Predictions of a model fitted to DFT for materials that may not exist (not simulated directly):

We ran ML-r²SCAN on a-Al2O3 with a crystalline Ga overlayer (remark: a learned potential made the glass; this method failed a lab check) and found that its effective work function is 4.01 eV.

When a-HfO2 with a Sc3Pd overlayer is calculated with ML-r²SCAN (remark: a learned potential made the glass; this method failed a lab check), the effective work function is 3.33 eV.

When a-HfO2 with a crystalline SbTiN2 overlayer, with 7 O/nm² at the interface is calculated with ML-r²SCAN (remark: a learned potential made the glass; this method failed a lab check), the effective work function is 5.24 eV.

When a-Al2O3 with a Hf3Ru overlayer, with 7 O/nm² at the interface is calculated with ML-r²SCAN (remark: a learned potential made the glass; this method failed a lab check), the effective work function is 3.56 eV.

When a-ZrO2 with a NiIn overlayer is calculated with ML-r²SCAN (remark: a learned potential made the glass; this method failed a lab check), the effective work function is 4.03 eV.

We ran ML-r²SCAN on a-Al2O3 with a crystalline Ni3Cr overlayer, with 2 O/nm² at the interface (remark: a learned potential made the glass; this method failed a lab check) and found that its effective work function is 4.88 eV.

We ran ML-r²SCAN on Hf3Sc on amorphous HfO2 with 2 O/nm² between them (remark: a learned potential made the glass; this method failed a lab check) and found that its effective work function is 3.46 eV.

When a-ZrO2 with a largely disordered Ta3Ca overlayer is calculated with ML-r²SCAN (remark: a learned potential made the glass; this method failed a lab check), the effective work function is 3.53 eV.

We ran ML-r²SCAN on a-SiO2 with a Ta3W overlayer (remark: a learned potential made the glass; this method failed a lab check) and found that its effective work function is 4.05 eV.

When Sc3Pt on amorphous HfO2 is calculated with ML-r²SCAN (remark: a learned potential made the glass; this method failed a lab check), the effective work function is 3.34 eV.

We ran ML-r²SCAN on a-HfO2 with a BaSr overlayer (remark: a learned potential made the glass; this method failed a lab check) and found that its effective work function is 3.24 eV.

When LaTi on amorphous Al2O3 with 4.5 O/nm² between them is calculated with ML-r²SCAN (remark: a learned potential made the glass; this method failed a lab check), the effective work function is 3.14 eV.

We ran ML-r²SCAN on crystalline Nb3Tl on amorphous ZrO2 (remark: a learned potential made the glass; this method failed a lab check) and found that its effective work function is 3.74 eV.

We ran ML-r²SCAN on a-ZrO2 with a Ni3Mo overlayer, with 7 O/nm² at the interface (remark: a learned potential made the glass; this method failed a lab check) and found that its effective work function is 4.97 eV.

When a-ZrO2 with an Au3La overlayer is calculated with ML-r²SCAN (remark: a learned potential made the glass; this method failed a lab check), the effective work function is 3.76 eV.

We ran ML-r²SCAN on a-Al2O3 with a crystalline Pt3Nb overlayer, with 7 O/nm² at the interface (remark: a learned potential made the glass; this method failed a lab check) and found that its effective work function is 5.98 eV.

When crystalline Ta3WN4 on amorphous Al2O3 with 2 O/nm² between them is calculated with ML-r²SCAN (remark: a learned potential made the glass; this method failed a lab check), the effective work function is 5.53 eV.

We ran ML-r²SCAN on a-HfO2 with a crystalline Ru3Sc overlayer, with 2 O/nm² at the interface (remark: a learned potential made the glass; this method failed a lab check) and found that its effective work function is 4.15 eV.

When a-HfO2 with a crystalline Hf3MnC4 overlayer, with 7 O/nm² at the interface is calculated with ML-r²SCAN (remark: a learned potential made the glass; this method failed a lab check), the effective work function is 3.85 eV.

When crystalline MoScN2 on amorphous ZrO2 is calculated with ML-r²SCAN (remark: a learned potential made the glass; this method failed a lab check), the effective work function is 3.66 eV.

When TcZr on amorphous Al2O3 is calculated with ML-r²SCAN (remark: a learned potential made the glass; this method failed a lab check), the effective work function is 3.74 eV.

We ran ML-r²SCAN on a-Al2O3 with a Ru3Ta overlayer, with 2 O/nm² at the interface (remark: a learned potential made the glass; this method failed a lab check) and found that its effective work function is 4.48 eV.

We ran ML-r²SCAN on a-Al2O3 with a crystalline MoZrN2 overlayer, with 2 O/nm² at the interface (remark: a learned potential made the glass; this method failed a lab check) and found that its effective work function is 4.40 eV.

When crystalline Ta3TiN4 on amorphous HfSiO4 with 7 O/nm² between them is calculated with ML-r²SCAN (remark: a learned potential made the glass; this method failed a lab check), the effective work function is 5.60 eV.